Q: What does ML-r2SCAN+rVV10 give for a Pm-3m SrMg(111)/C2/m scandium disilicate (110) stack (remark: this method failed a lab check)?
A: The ideal work of separation (W_sep) is 0.92 J m-2.

Task: estimate the ML-r2SCAN+rVV10 result for a P6_3/mmc beryllium(0001)/C2/m gallium oxide (100) stack (remark: this method failed a lab check).
Answer: ideal work of separation (W_sep) 0.89 J m-2

Task: estimate the ML-r2SCAN+rVV10 result for a R-3m copper indium oxide (01-12)/F-43m gallium phosphide (100) stack (remark: this method failed a lab check).
Answer: ideal work of separation (W_sep) 1.15 J m-2

Task: estimate the ML-r2SCAN+rVV10 result for an I4/mcm dimolybdenum boride (101)/Cmm2 V2MoO8(010) stack (remark: this method failed a lab check).
Answer: ideal work of separation (W_sep) 3.14 J m-2

Task: estimate the ML-r2SCAN+rVV10 result for a Cmcm indium(I) bromide (010)/P6_3/mmc MgLiP(11-20) stack (remark: this method failed a lab check).
Answer: ideal work of separation (W_sep) 0.59 J m-2

Q: What does ML-r2SCAN+rVV10 give for a F-43m aluminum arsenide (110)/Fm-3m copper(111) stack (remark: this method failed a lab check)?
A: The ideal work of separation (W_sep) is 1.84 J m-2.

Q: What does ML-r2SCAN+rVV10 give for a P4_2/mnm tin dioxide (100)/Cm AlGa3N4(010) [wurtzite (11-20)] stack (remark: this method failed a lab check)?
A: The ideal work of separation (W_sep) is 1.82 J m-2.

Task: estimate the ML-r2SCAN+rVV10 result for Cmcm YGe3(010) on P21/m Ir4Si5(001) (remark: this method failed a lab check).
Answer: ideal work of separation (W_sep) 2.89 J m-2